- orthorhombic ordered Hg0.5Zn0.5S [#31], (100)-oriented surface, from the bulk band edges: ML-r2SCAN+rVV10 ionization potential 5.8 eV